Surrogate-model predictions

{"compound": "Y2C3(110)/ScPd3(110) interface", "method": "ML-predicted r2SCAN+rVV10", "work of separation W_sep [J/m^2]": 3.36}
{"compound": "R-3 La4Ti3O12(0001) on F-43m InSb(111)A", "method": "ML-predicted r2SCAN+rVV10", "work of separation W_sep [J/m^2]": 0.8}
{"compound": "FeB-structured ZrSi(210) covered by Os(0001)", "method": "ML-predicted r2SCAN+rVV10", "remark": "this method has passed no lab check, and failed one on pairs that react", "work of separation W_sep [J/m^2]": 3.94}
{"compound": "P63/mmc Os(10-11) on R3m MoS2(0001)", "method": "ML-predicted r2SCAN+rVV10", "remark": "this method failed a lab check: work of separation", "work of separation W_sep [J/m^2]": 1.41}
{"compound": "Ir4Si5(001)/Cu2CdGeTe4(001) interface", "method": "ML-predicted r2SCAN+rVV10", "remark": "this method failed a lab check: work of separation", "work of separation W_sep [J/m^2]": 1.4}
{"compound": "Fm-3m PtIn2(111) on R-3c Ti2O3(0001)", "method": "ML-predicted r2SCAN+rVV10", "work of separation W_sep [J/m^2]": 1.67}
{"compound": "Ni5Ge3(100)/Nb(110) interface", "method": "ML-predicted r2SCAN+rVV10", "work of separation W_sep [J/m^2]": 4.09}
{"compound": "Ta4N5(001)/LaPb3(100) interface", "method": "ML-predicted r2SCAN+rVV10", "work of separation W_sep [J/m^2]": 2.06}
{"compound": "AgInSe2(110)/Bi2Se3(0001) interface", "method": "ML-predicted r2SCAN+rVV10", "work of separation W_sep [J/m^2]": 0.2}
{"compound": "YPt3(110)/BeTe(100) interface", "method": "ML-predicted r2SCAN+rVV10", "remark": "this method failed a lab check: work of separation", "work of separation W_sep [J/m^2]": 2.56}
{"compound": "LaSb(100)/PrH2(110) interface", "method": "ML-predicted r2SCAN+rVV10", "work of separation W_sep [J/m^2]": 0.95}
{"compound": "TiAl3(101)/Mo3Ge(110) interface", "method": "ML-predicted r2SCAN+rVV10", "work of separation W_sep [J/m^2]": 4.66}
{"compound": "Pt3Sn(111) on Co-ended CoSi(111) (FeSi structure)", "method": "ML-predicted r2SCAN+rVV10", "remark": "this method has passed no lab check, and failed one on pairs that react", "work of separation W_sep [J/m^2]": 3.07}
{"compound": "NbB2(10-11)/NiB(010) interface", "method": "ML-predicted r2SCAN+rVV10", "work of separation W_sep [J/m^2]": 3.15}
{"compound": "Y3Ge5(010)/Ag(110) interface", "method": "ML-predicted r2SCAN+rVV10", "work of separation W_sep [J/m^2]": 1.69}
{"compound": "BaTiSi3O9(0001)/ThO2(111) interface", "method": "ML-predicted r2SCAN+rVV10", "work of separation W_sep [J/m^2]": 1.18}